# Surrogate-model predictions (not calculations)

Calculations on Cu4MgIr5 in P4/mmm with ML-r2SCAN (remark: probably metallic, and in good metals electrons carry most of the heat) yield an amorphous limit of the lattice thermal conductivity of 0.92 W/(m K).

Calculations on monoclinic HfLi2K2O4 in C2/m with ML-r2SCAN yield an atomisation energy per atom of 4.96 eV/atom.